Output of a DFT surrogate for materials that may not exist (not simulated directly)

[ML-r2SCAN with hybrid band edges] a-Y₂Si₂O₇/4H-SiC gate stack (remark: a learned potential made the glass; this method failed a lab check): electron barrier height = 1.56 eV
[ML-r2SCAN+rVV10] orthorhombic BaAg₃GaSe₄ (Pca2₁): estimated VBM–CBM gap = 0.99 eV
[ML-r²SCAN] (111)-oriented cubic Si₂TeO₇ surface (Pa3̄): VBM depth below vacuum = 7.34 eV
[ML-r2SCAN+rVV10 with HSE06 band edges] monoclinic CdAlSiAs₃ (C2/c), As interstitial (remark: further charges may be stable): trap level Et − Ev (1+/0) = 0.54 eV
[ML-r²SCAN] amorphous As80Y14Cr6 oxynitride with 27% N (remark: a learned potential made the glass): form. energy = -1.68 eV/atom
[ML-r2SCAN+U+rVV10] monoclinic RbLiVCl₆ (Pm): electron effective mass m* = 7.0 mₑ
[ML-HSE06] orthorhombic MgCrN₂ (Pna2₁): ε∞ = 8.9
[ML-r²SCAN] (101̄2)-oriented trigonal Y₇BeGaB₄ surface (P3̄1m): E_ads(S) from r2SCAN = -3.74 eV
[ML-r2SCAN+U] CaCdO2 (P3m1) (remark: without LO-TO splitting): ω_max(Γ) = 491 cm⁻¹
[ML-r2SCAN+rVV10] (001)-oriented monoclinic BaPd₂SiBi surface (P2₁/m): surface energy per unit area = 0.90 J/m^2
[ML-r²SCAN] Co₂Si–InP(001) interface: specific interface energy γi = 1.22 J/m^2
[ML-r2SCAN on a learned potential's paths] orthorhombic SrLa₂O₄ (Pnma), vacancy-mediated Sr self-diffusion, ion charge: 2, path: the easiest: migration energy barrier = 0.84 eV